Estimated by a model fitted to DFT

P-62m TaN(11-20) on P212121 BaGeO3(001) was studied in ML-estimated r2SCAN+rVV10 (remark: this method failed a lab check: work of separation), where its ideal work of separation equals 0.92 J/m^2. Within ML-estimated r2SCAN+rVV10, the Ga(010)/Ti₂N(111) interface (remark: this method has passed no lab check, and failed one on pairs that react) is found to have an ideal work of separation of 2.35 J/m^2. P63/mmc C(0001) on Pm-3m LaPd3(110) was studied in ML-estimated r2SCAN+rVV10, where its ideal work of separation equals 0.76 J/m^2. Within ML-estimated r2SCAN+rVV10, P-3m1 PtTe2(0001) on P6/mmm YSi2(10-10) is found to have an ideal work of separation of 0.54 J/m^2. Within ML-estimated r2SCAN+rVV10, P-6m2 WN(0001) on P63/m Si3N4(10-10) (remark: this method failed a lab check: work of separation) is found to have an ideal work of separation of 3.91 J/m^2. PaIr₃(100) [Pm3̄m] with a Co₂MnSi(110) [Fm3̄m] overlayer was studied in ML-estimated r2SCAN+rVV10, where its ideal work of separation equals 4.51 J/m^2. Within ML-estimated r2SCAN+rVV10, Si₃N₄(112̄0) [P6₃/m] with a Ti₃B₄(001) [Immm] overlayer (remark: this method failed a lab check: work of separation) is found to have an ideal work of separation of 3.06 J/m^2. Within ML-estimated r2SCAN+rVV10, KF(100) [Fm3̄m] with an Y₂BiO₂(103) [I4/mmm] overlayer (remark: this method failed a lab check: work of separation) is found to have an ideal work of separation of 0.6 J/m^2.